Estimates for ideal, clean interfaces

- MgAl₂C₂(0001) (P3̄m1) on ZnGa₂O₄(111) (Fd3̄m): estimated r2SCAN+rVV10 work per unit area to separate the interface into two free surfaces 2.25 J/m²
- Au(100) (Fm3̄m) on Ba₃P₄(010) (Fdd2): estimated r2SCAN+rVV10 (remark: this method failed a lab check: work of separation) work per unit area to separate the interface into two free surfaces 1.35 J/m²